Machine-learning estimates, not calculations

* 4H-SiC, Mg_C-Cl_i complex: surrogate HSE06 (remark: shallow levels aren't counted) location of ε(+1/0) above the valence band edge 1.29 eV
* monoclinic HfO2, N_O-V_O complex: ML-predicted HSE06 charge-conserving binding energy for N_O(-1) + v_O(+2) → N_O–v_O(+1) 0.85 eV
* α-Al2O3, one Mo atom in place of a host Al atom adjacent to Be substituting for Al: ML-predicted HSE06 binding energy (positive if they attract) (Be_Al(-1) + Mo_Al(-1) → Be_Al–Mo_Al(-2)) -0.21 eV